a-Ge₀.₃₂Si₀.₀₉As₀.₁₁Se₀.₄S₀.₀₈ by an ML model of a learned potential -> mass per unit volume 4.11 g cm⁻³